amorphous Ge5Sb43Te52 / ML-r2SCAN with HSE06's shift (remark: a learned potential made the glass; this method failed a lab check) / estimated Tauc gap energy ET 0.56 eV
Li2AlB5O10 in P21/c / ML-r2SCAN meta-GGA (remark: without LO-TO splitting) / highest phonon wavenumber at q = 0 (without LO–TO splitting) 1507 cm⁻¹
K2La6Ga6O19 in C2221 / ML-HSE06, on the structure from r2SCAN / ε∞ 3.72
amorphous Si61La27Ta12 oxide / an ML model of a learned potential / ρ 4.06 g/cm3
Sr4SiI4 in C2/m / ML-r2SCAN+rVV10 / effective mass of electrons 0.46 m_0
Ag (001)/Ti-terminated aluminium diboride-type TiB2 (0001) interface / ML-r2SCAN+rVV10 (remark: this method failed a lab check) / work of interfacial separation per unit area 3.33 J m-2
BaAl2C2 in P-3m1, (01-11) slab / ML-r2SCAN meta-GGA / VBM depth below vacuum 2.39 eV
InP/In0.25Al0.75As0.375P0.625 heterojunction, strained to InP (110) / ML-HSE06 + SOC (remark: this method failed a lab check) / valence-band edge of InP above that of In0.25Al0.75As0.375P0.625 0.00 eV
Rb2SrCdF6 in Fm-3m, F and Sr on each other's sites, charge: 0 / ML-r2SCAN meta-GGA / formation energy of a close antisite pair 3.77 eV
rhombohedral B6As (10-11) on a cubic MgAl2O4 (110) substrate / ML-r2SCAN+rVV10 with HSE06 band edges / valence-band edge of B6As above that of MgAl2O4 2.55 eV
Pm-3n V3Sb(110) on P-3m1 CaCd2P2(0001) / ML-r2SCAN+rVV10 with HSE06 band edges (remark: this method failed a lab check) / electron barrier height 0.64 eV
Y3Cr2Ga3CuW3 in P1 / ML-r2SCAN meta-GGA / heat of formation -0.17 eV atom⁻¹
amorphous Zr0.72Sr0.2Nb0.08OxNy (N/(N+O) = 0.47) / ML-r2SCAN with HSE06's shift (remark: a learned potential made the glass; this method failed a lab check) / estimated Tauc gap energy ET 3.07 eV
Mn2InC in P63/mmc, In–Mn antisite pair, charge: 0 / ML-r2SCAN meta-GGA / formation energy of a close antisite pair 2.53 eV
amorphous Hf82Al18 oxynitride with 20% N / ML-r2SCAN+rVV10 (remark: a learned potential made the glass) / formation energy per atom -3.22 eV atom⁻¹
Ti2Ni2AlBi in I-42d / ML-r2SCAN meta-GGA / effective mass of electrons 0.93 m_0
Sc5Sb3 in P4/mmm / ML-DFT (PBEsol) / electrical resistivity at 300 K 44.1 μΩ cm
Ta2Se/monolayer α-In2Se3 (tetrahedral In down) contact / ML-r2SCAN+rVV10 / unrelaxed work of adhesion 0.31 J m-2
Al (001)/spinel-type ZnGa2O4 (001) interface / ML-r2SCAN+rVV10 with HSE06 band edges / electron barrier height 0.13 eV
LaxBi1−xInO3 (x = 0.5)/BaxSr1−xZrO3 (x = 0.5) heterojunction, strained to SrSnO3 (001) / an ML model of a dielectric-dependent hybrid + SOC (remark: this method failed a lab check) / conduction-band edge of Ba0.5Sr0.5ZrO3 above that of La0.5Bi0.5InO3 0.38 eV
CrNi2Ga2 in P-3m1, (0001) surface / ML-r2SCAN meta-GGA / E_vac − EF 4.52 eV
MoSi2 (110)/monolayer SnO contact / ML-r2SCAN+rVV10 with HSE06 band edges (remark: this method failed a lab check) / electron barrier height 1.62 eV
HgO/In0.375Al0.25Ga0.375As heterojunction, strained to GaAs (110) / ML-HSE06 + SOC (remark: this method failed a lab check) / conduction-band edge of In0.375Al0.25Ga0.375As above that of HgO 0.66 eV
AlAs1−xPx (x = 0.0625)/AlAs1−xPx (x = 0.875) heterojunction, strained to GaAs (110) / ML-HSE06 + SOC (remark: this method failed a lab check) / valence-band edge of AlAs0.9375P0.0625 above that of AlAs0.125P0.875 0.28 eV